These calculated values have been blurred a little, so none is exact.

We consider a Σ5(310) CSL boundary in Mo decorated with S at interstice no. 1, for which the approximate r²SCAN (Ansatz, on a learned potential's structure, mesh ang: 32) grain boundary segregation energy per defect is about -2.9 eV.
The approximate HSE06 data give the impurity segregation energy (interface minus bulk Si0.5Ge0.5) for N in place of Ge or Si at the interface of Si0.5Ge0.5 on Si(001) (1.69×10¹⁴ per cm²) (remark: another sort of site lies lower; the alloy is an ordered stand-in) as -0.34 eV.
Next is a nearest-neighbor N_P–Te_P pair in zincblende GaP, where approximate HSE06 puts the binding energy of the complex (> 0 is attractive) for neutral defects at about 0.68 eV.
In the approximate r2SCAN description of vanadium in Rh at 800 K, the grain boundary segregation free energy is -0.48 eV.
